Output of a DFT surrogate for real and hypothetical materials (not first-principles results).

With ML-r2SCAN+rVV10, we obtain for Ti3Zn(20-21) surface (P63/mmc) a surface energy γ of 2.24 J/m^2.